glassy silicon germanium oxynitride (Si0.87Ge0.13O0.669N0.887)
functional: ML-r2SCAN+rVV10
remark: a learned potential made the glass
formation energy: -1.65 eV/atom

glassy Hf0.83Mg0.08La0.09Ox
functional: ML-r2SCAN+rVV10
remark: a learned potential made the glass
formation energy: -3.71 eV/atom